| Formula | Symmetry | Method | Interband ε2 at 0.75 eV |
|---|---|---|---|
| monoclinic Al4Cu2Zn3 | C2/m, no. 12 | ML-DFT (r2SCAN) | 72 |
| orthorhombic NaMn3Se6 | Pmm2, no. 25 | ML-DFT (r2SCAN) | 15 |
| Y9Bi8Te13 | P21 | ML-r2SCAN+rVV10 | 8 |
| Zn9Ga6FePd2Au9 | Cm | ML-DFT (r2SCAN) | 75 |
| tetragonal Co2Ru3 | I4/mmm, no. 139 | ML-DFT (r2SCAN) | 114 |
| trigonal La2Cu6In | P-3m1, no. 164 | ML-DFT (r2SCAN) | 61 |
| hexagonal RhO (rhodium(II) oxide) | P-62m, no. 189 | ML-DFT (r2SCAN) | 26 |
| orthorhombic HoBiGe | Cmcm, no. 63 | ML-DFT (r2SCAN) | 37 |
| SeScSi | P4/nmm | ML-DFT (r2SCAN) | 10 |
| tetragonal Sc8Ag | I4/mmm, no. 139 | ML-DFT (r2SCAN) | 44 |
| orthorhombic Ni3Sb2 | Ibam, no. 72 | ML-DFT (r2SCAN) | 51 |
| orthorhombic Cu2AgGa | Pmmn, no. 59 | ML-DFT (r2SCAN) | 40 |
| orthorhombic LaYPtNi | Amm2, no. 38 | ML-DFT (r2SCAN) | 35 |
| orthorhombic Tb2RuB6 | Pbam, no. 55 | ML-DFT (r2SCAN) | 11 |
| hexagonal Ba2Ru3Sn | P63/mmc, no. 194 | ML-DFT (r2SCAN) | 29 |
| orthorhombic Mg6Cu5Sn | Cmmm, no. 65 | ML-DFT (r2SCAN) | 59 |
| Sr3Co7Cu2 | R-3m | ML-DFT (r2SCAN) | 42 |
| Ca2YBi3P4Pt14 | I-4m2 | ML-DFT (r2SCAN) | 43 |
| rhombohedral Cu4GaP10 | R3m, no. 160 | ML-DFT (r2SCAN) | 4.9 |
| Zr2SnSi | Amm2 | ML-DFT (r2SCAN) | 46 |
| rhombohedral Sc4MgPd2Rh | R-3m, no. 166 | ML-DFT (r2SCAN) | 47 |
| triclinic Y3InPd2C2 | P1, no. 1 | ML-DFT (r2SCAN) | 29 |
| tetragonal ordered Al1.5Ga0.5PdRh2 | P4/mbm, no. 127 | ML-DFT (r2SCAN) | 40 |
| orthorhombic Ni6RhPt5 | Immm, no. 71 | ML-DFT (r2SCAN) | 48 |
| hexagonal La2Ga3IrOs3Rh2 | P-62m, no. 189 | ML-DFT (r2SCAN) | 55 |
| Mg2ZnGe5Pt3Au5 | P3m1 | ML-DFT (r2SCAN) | 51 |
| orthorhombic V3Ir3PtRh2 | Cmmm, no. 65 | ML-DFT (r2SCAN) | 72 |
| SrVZn2 | R-3m | ML-DFT (r2SCAN) | 30 |
| tetragonal Ca2FePd3Si4 | P-4m2, no. 115 | ML-DFT (r2SCAN) | 50 |
| orthorhombic YRh2AlC | Cmcm, no. 63 | ML-DFT (r2SCAN) | 37 |
| monoclinic Pd4CuAl | C2/m, no. 12 | ML-DFT (r2SCAN) | 31 |
| tetragonal CoRh2Au | P4/mmm, no. 123 | ML-DFT (r2SCAN) | 67 |